Estimates, from a fitted model

Columns: ML-estimated static dielectric constant; ML-estimated formation enthalpy [eV per atom]; ML-estimated average atomic volume [Å³ per atom]; ML-estimated polycrystalline bulk modulus [GPa]; ML-estimated high-frequency dielectric constant
Ba2GdTaSe6 = 30.1 -1.76 28.2 54 8.2
tetragonal Ba1.536Sr0.384Nd0.04Ce0.04MgGe2O7 [P-421m] = 9.0 -2.73 15.78 90 2.91
Sr5Ta3.35Nb0.65O15 = 33.5 -3.30 13.38 130 4.15
Hf0.68Y0.32O1.943 = 20.3 -3.89 12.19 170 4.24
LiBa3NbO6 = 23.6 -3.00 15.68 90 4.06
NaNbMnO4 [P4322] = 14.8 -2.56 12.25 110 3.98
monoclinic NaIn0.1Al0.9Si2O6 [C2/c] = 8.1 -3.10 10.19 130 2.67
CaZn0.8832Mn0.0368As0.16Si1.92O6 = 8.7 -2.96 11.40 110 2.86
Na3HoGe2S7 = 9.9 -1.22 23.4 31 4.49
NdIn2GaO6 = 13.8 -2.45 13.01 160 3.96
Sr2LiIO6 = 13.6 -2.12 12.57 100 3.39
LuTmO3 = 17.8 -3.91 13.55 160 3.75
tetragonal NaAs0.12Nb0.88O3 [P4mm] = 47.1 -2.59 12.76 100 4.07
Ti0.25Zr0.25Hf0.25C0.025Sn0.225O2 = 27.0 -3.16 11.38 180 4.70
InAg2PbClO4 = 15.8 -0.93 16.60 59 5.0
Ba2Bi0.06Y0.94NbCe0.016O6.032 = 50.1 -3.37 15.07 140 4.57